Within ML-r²SCAN+rVV10, C14H8N2S2 (P21/c) is found to have a hole effective mass mp* of 4.9 m_0.

Within ML-r²SCAN, Al5P3S9Sb2Se5Te6 (P1) is found to have a hole effective mass mp* of 1.51 m_0.